Machine-learning estimates, not calculations

Compound; Space group; System; Functional; Remark; Result
corundum aluminium oxide; -; interstitial C diffusion, q=0; ML-r2SCAN meta-GGA; -; migration barrier 2.7 eV
gallium monophosphide; -; K interstitial next to a K interstitial; ML-HSE06 hybrid DFT; -; association energy (neutral pair from neutral constituents, isolated defects minus complex) -0.19 eV
cubic yttrium(III) oxide; -; Sr dopant on an Y site next to a F dopant on an O site; estimated HSE06 hybrid DFT; shallow levels aren't counted; ε(+/0) − E_v 0.32 eV
beta-Ga2O3; C2/m; Te on O's site next to interstitial Na; ML-predicted HSE06 hybrid DFT; -; association energy ((Te(O)-Na(i))^{5+} formed from Te(O)^{4+} + Na(i)^{+}, isolated defects minus complex) -0.88 eV
ferroelectric orthorhombic hafnium dioxide; -; Nb dopant on a Hf site next to a K dopant on a Hf site; ML-estimated HSE06 hybrid DFT; shallow levels aren't counted; ε(4-/5-) − E_v 5.94 eV
baddeleyite (zirconium oxide); -; interstitial O next to a F dopant on an O site; ML-predicted HSE06 hybrid DFT; -; association energy ((F(O)-O(i))^{-} formed from F(O)^{+} + O(i)^{2-}, isolated defects minus complex) 1.12 eV
titanium(III) nitride; -; V(N)-mediated In(N) diffusion; ML-estimated r2SCAN meta-GGA; -; migration barrier 3.92 eV
cubic diamond (carbon); -; substitutional Si impurity next to a substitutional Ni impurity; ML-HSE06 hybrid DFT; -; association energy ((Ni(C)-Si(C))^{-} formed from Ni(C)^{-} + Si(C)^{0}, isolated defects minus complex) -0.55 eV
hexagonal boron nitride; -; interstitial Co diffusion, q=0; ML-estimated r2SCAN meta-GGA; -; migration barrier 0.16 eV
4H-carborundum; P63mc, No. 186; F interstitial next to a B dopant on a C site; ML-predicted HSE06 hybrid DFT; shallow levels aren't counted; ε(+/0) − E_v 0.87 eV
alpha-quartz germanium oxide; -; Li dopant on a Ge site next to a Ba dopant on a Ge site; surrogate HSE06 hybrid DFT; -; association energy (Fermi level at the host's own trapped hole's level, isolated defects minus complex) 2.11 eV
indium monophosphide; -; Lu dopant on an In site next to a Ga dopant on a P site; ML-HSE06 hybrid DFT; shallow levels aren't counted; ε(+/0) − E_v 0.58 eV
gallium monoarsenide; -; Si dopant on a Ga site next to an In dopant on a Ga site; ML-estimated HSE06 hybrid DFT; -; association energy ((In(Ga)-Si(Ga))^{+} formed from In(Ga)^{0} + Si(Ga)^{+}, isolated defects minus complex) 0.02 eV
aluminium nitride; -; Sc dopant on an Al site next to a Ca dopant on an Al site; surrogate HSE06 hybrid DFT; -; association energy ((Ca(Al)-Sc(Al))^{0} formed from Ca(Al)^{0} + Sc(Al)^{0}, isolated defects minus complex) 0.01 eV
ordered Hf0.5Zr0.5O2; Pc, No. 7; Ti dopant on a Hf site next to a Be dopant on a Hf site, long-range-ordered alloy; surrogate HSE06 hybrid DFT; shallow levels aren't counted; ε(-/2-) − E_v 1.35 eV
rhombohedral perovskite lanthanum aluminum oxide; -; vacancy on the O sublattice next to a Ge dopant on a La site; ML-estimated HSE06 hybrid DFT; shallow levels aren't counted; ε(0/-) − E_v 3.9 eV
beta-trisilicon tetranitride; -; C dopant on a Si site next to a B dopant on a Si site; ML-HSE06 hybrid DFT; -; association energy ((B(Si)-C(Si))^{3-} formed from B(Si)^{-} + C(Si)^{2-}, isolated defects minus complex) -0.6 eV
TiO2; P42/mnm; P migration by the interstitial mechanism, rutile, charge +1; ML-predicted r2SCAN meta-GGA; -; migration barrier 1.1 eV
α-quartz silicon(IV) oxide; -; Sr dopant on a Si site next to a C dopant on an O site; ML-estimated HSE06 hybrid DFT; -; association energy ((C(O)-Sr(Si))^{2+} formed from C(O)^{2+} + Sr(Si)^{0}, isolated defects minus complex) 7.36 eV
germanium; -; Mn interstitial next to a substitutional F impurity; surrogate HSE06 hybrid DFT; -; association energy ((F(Ge)-Mn(i))^{+} formed from F(Ge)^{0} + Mn(i)^{+}, isolated defects minus complex) 1.81 eV
gallium mononitride; -; Na dopant on a Ga site next to a Mg dopant on a Ga site; estimated HSE06 hybrid DFT; -; association energy (E_F at midgap, isolated defects minus complex) -0.7 eV
elemental silicon; -; substitutional Au impurity next to a substitutional Au impurity; ML-predicted HSE06 hybrid DFT; -; association energy ((Au(Si)-Au(Si))^{+} formed from Au(Si)^{0} + Au(Si)^{+}, isolated defects minus complex) 1.45 eV
wurtzite ZnO; P63mc; Y on Zn's site next to interstitial Cu; ML-HSE06 hybrid DFT; shallow levels aren't counted; ε(3+/2+) − E_v 0.34 eV
cubic scandium(III) oxide; -; Sn dopant on a Sc site next to a Si dopant on a Sc site; ML-HSE06 hybrid DFT; -; association energy ((Si(Sc)-Sn(Sc))^{2-} formed from Si(Sc)^{-} + Sn(Sc)^{-}, isolated defects minus complex) 0.28 eV